Machine-learning estimates, not calculations

Q: What does ML-predicted DFT (r2SCAN) give for iron hopping between interstitial positions in InGaAs₂ (space group P4̄m2) (ordered zinc-blende, neutral)?
A: The migration barrier is 0.41 eV.

Task: estimate the estimated hybrid DFT (HSE06) result for the copper interstitial paired with a substitutional strontium impurity at the boron site in h-BN.
Answer: Eb for Sr_B[1-] + Cuᵢ[1-] -> (Sr_B–Cuᵢ)[2-] (positive = bound) 1.53 eV

Task: estimate the ML-hybrid DFT (HSE06) result for Mn on Al's site next to Sn on Al's site in wurtzite AlN (space group P63mc).
Answer: Eb for Fermi level at the conduction band minimum (positive = bound) -0.21 eV

Q: What does estimated DFT (r2SCAN) give for Mn migration by the vacancy mechanism in TaN (space group P-6m2) (WC-type, on N's site, paired with a vacancy of N)?
A: The migration barrier is 4.42 eV.